Predictions of a model fitted to DFT.

ML-r2SCAN gives Mg₅Zr₂Ta₂O₁₄ (space group C2/m) a bulk modulus of 150 GPa.

ML-r2SCAN predicts that La₂TiN₃ (space group Cmcm) has a bulk modulus of 137 GPa.

ML-r2SCAN gives LaAs₂ (space group P6/mmm) a bulk modulus of 72 GPa.

ML-r2SCAN+rVV10 gives Ca₃SnSe₄ (space group P4/mmm) a bulk modulus of 55 GPa.

ML-r2SCAN gives LaMg2VN4 (space group P3121) a bulk modulus of 132 GPa.

ML-r2SCAN gives Cu₃Cr₈SnTe₁₆ (space group R3m) a bulk modulus of 60 GPa.

ML-r2SCAN gives BaNbF₆ (space group C2/m) a bulk modulus of 41 GPa.

ML-r2SCAN predicts that C2H5N3S2 (space group P21/c) has a bulk modulus of 13 GPa.

ML-r2SCAN+U gives Ba5Ho8Zn4O21 (space group I4/m) a bulk modulus of 135 GPa.

ML-r2SCAN+rVV10 gives Ca4Bi2N (space group I4/mmm) a bulk modulus of 47 GPa.

ML-r2SCAN gives TiNb₂PtN (space group P4/mmm) a bulk modulus of 238 GPa.

ML-r2SCAN predicts that Ti₉Mo₄Sn (space group P6₃/mmc) has a bulk modulus of 150 GPa.